Estimated by a model fitted to DFT

At the estimated HSE06 level, the Cu_C-Cr_i complex in beta-SiC (remark: shallow levels aren't counted) shows a transition level above valence band (0/-1) of 1.74 eV.